Neural-network predictions for known or invented materials (not calculations)

formula  symmetry  method  result
TiMnN2  I41/amd  ML-r²SCAN, quasi-harmonic to first order  αV/3 at 300 K (r2SCAN) 9.7 ×10⁻⁶ K⁻¹
Li2SrO2  Pnma, no. 62  ML-r2SCAN  average linear thermal expansivity at T = 300 K 17.3 ×10⁻⁶ K⁻¹